# Approximate values from a learned model (not first-principles results)

| formula | space group | system | theory | result |
|---|---|---|---|---|
| Al2MgC2 | P-3m1, #164 | at T = 300 K | ML-DFT (r2SCAN) | phonon thermal conductivity of the isotopically pure crystal 19.4 W/(m·K) |
| Ca4Sb2S | I4/mmm, #139 | at T = 300 K | ML-r2SCAN+rVV10 | phonon thermal conductivity of the isotopically pure crystal 1.86 W/(m·K) |
| BaCO3 (barium carbonate) | Pnma, #62 | - | ML-DFT (r2SCAN) | direction-averaged phonon thermal conductivity of the isotopically pure crystal at room temperature from the Boltzmann transport equation with r2SCAN 2.55 W/(m·K) |
| PrPS4 | P-6, #174 | - | ML-DFT (r2SCAN) | direction-averaged phonon thermal conductivity of the isotopically pure crystal at room temperature from the Boltzmann transport equation with r2SCAN 1.72 W/(m·K) |
| Ba2NiWO6 (barium nickel tungstate) | P21/c, #14 | at T = 300 K | ML-r2SCAN+U | phonon thermal conductivity of the isotopically pure crystal 3.4 W/(m·K) |
| Pb2P2Se6 (lead hexaselenohypodiphosphate) | P21/c, #14 | temperature: 300 | ML-DFT (r2SCAN) | direction-averaged phonon thermal conductivity of the isotopically pure crystal at room temperature from the Boltzmann transport equation with r2SCAN 0.41 W/(m·K) |
| FeK2Te2 | Ibam, #72 | temperature: 300 | ML-DFT (r2SCAN) | direction-averaged phonon thermal conductivity of the isotopically pure crystal at room temperature from the Boltzmann transport equation with r2SCAN 1.09 W/(m·K) |
| CsBAu2S3O2 | P1, #1 | - | ML-DFT (r2SCAN) | direction-averaged phonon thermal conductivity of the isotopically pure crystal at room temperature from the Boltzmann transport equation with r2SCAN 0.86 W/(m·K) |
| BiRbK2Te3 | P213, #198 | temperature: 300 | ML-r2SCAN+rVV10 | direction-averaged phonon thermal conductivity of the isotopically pure crystal at room temperature from the Boltzmann transport equation with r2SCAN 0.293 W/(m·K) |
| CuDyOSe | P4/nmm, #129 | at T = 300 K | ML-DFT (r2SCAN) | phonon thermal conductivity of the isotopically pure crystal 2.08 W/(m·K) |
| Al3LuO6 | Pnma, #62 | temperature: 300 | ML-DFT (r2SCAN) | direction-averaged phonon thermal conductivity of the isotopically pure crystal at room temperature from the Boltzmann transport equation with r2SCAN 7.7 W/(m·K) |
| Ga4MnSm4Ca2Sr26O41 | Cc, #9 | at T = 300 K | ML-DFT (r2SCAN) | phonon thermal conductivity of the isotopically pure crystal 2.17 W/(m·K) |
| InNaGeSe4 | P21, #4 | - | ML-r2SCAN+rVV10 | direction-averaged phonon thermal conductivity of the isotopically pure crystal at room temperature from the Boltzmann transport equation with r2SCAN 0.71 W/(m·K) |
| AcLa3TeSe3S2 | P213 | at 300 K | ML-r2SCAN+rVV10 | phonon thermal conductivity of the isotopically pure crystal 1.13 W/(m·K) |
| LuBaLiS3 | Cmcm, #63 | at T = 300 K | ML-r2SCAN+rVV10 | phonon thermal conductivity of the isotopically pure crystal 3.3 W/(m·K) |
| Bi2CrNa4Ba2Sb2S12 | P-1, #2 | - | ML-r2SCAN+rVV10 | direction-averaged phonon thermal conductivity of the isotopically pure crystal at room temperature from the Boltzmann transport equation with r2SCAN 0.66 W/(m·K) |
| Al2Mg2O5 | R-3m, #166 | - | ML-r2SCAN+rVV10 | direction-averaged phonon thermal conductivity of the isotopically pure crystal at room temperature from the Boltzmann transport equation with r2SCAN 28.6 W/(m·K) |
| LuCuO2 | P63/mmc, #194 | at T = 300 K | ML-DFT (r2SCAN) | phonon thermal conductivity of the isotopically pure crystal 21.6 W/(m·K) |
| AlMgGd3S7 | P63, #173 | at T = 300 K | ML-DFT (r2SCAN) | phonon thermal conductivity of the isotopically pure crystal 1.90 W/(m·K) |
| Ga3AlCa2Se6S2 | P-1, #2 | at T = 300 K | ML-DFT (r2SCAN) | phonon thermal conductivity of the isotopically pure crystal 0.92 W/(m·K) |
| Mg2Na2O3 | I41/amd, #141 | at T = 300 K | ML-DFT (r2SCAN) | phonon thermal conductivity of the isotopically pure crystal 6.4 W/(m·K) |
| Ho2O2Te (holmium oxytelluride) | I4/mmm, #139 | at T = 300 K | ML-DFT (r2SCAN) | phonon thermal conductivity of the isotopically pure crystal 5.9 W/(m·K) |
| Ga2InAs3 | Cc, #9 | - | ML-r2SCAN+rVV10 | direction-averaged phonon thermal conductivity of the isotopically pure crystal at room temperature from the Boltzmann transport equation with r2SCAN 17.6 W/(m·K) |
| MgSi2Se5 | R-3 | - | ML-r2SCAN+rVV10 | direction-averaged phonon thermal conductivity of the isotopically pure crystal at room temperature from the Boltzmann transport equation with r2SCAN 3.14 W/(m·K) |
| Sn2TeSe | R3m, #160 | at T = 300 K | ML-r2SCAN+rVV10 | phonon thermal conductivity of the isotopically pure crystal 1.18 W/(m·K) |
| Ti2ZrCa3N6 | Pmmn, #59 | - | ML-DFT (r2SCAN) | direction-averaged phonon thermal conductivity of the isotopically pure crystal at room temperature from the Boltzmann transport equation with r2SCAN 5.9 W/(m·K) |
| Ca2Si2P5H | P21, #4 | temperature: 300 | ML-DFT (r2SCAN) | direction-averaged phonon thermal conductivity of the isotopically pure crystal at room temperature from the Boltzmann transport equation with r2SCAN 3.4 W/(m·K) |
| Ti2CdCaO6 | Pm, #6 | at T = 300 K | ML-DFT (r2SCAN) | phonon thermal conductivity of the isotopically pure crystal 2.92 W/(m·K) |
| Sc4Ge3O12 | Ama2, #40 | - | ML-DFT (r2SCAN) | direction-averaged phonon thermal conductivity of the isotopically pure crystal at room temperature from the Boltzmann transport equation with r2SCAN 2.84 W/(m·K) |
| BeAs2 | P21/c, #14 | at T = 300 K | ML-DFT (r2SCAN) | phonon thermal conductivity of the isotopically pure crystal 43 W/(m·K) |
| Na2ZnPO5H | P21/c, #14 | at T = 300 K | ML-DFT (r2SCAN) | phonon thermal conductivity of the isotopically pure crystal 1.42 W/(m·K) |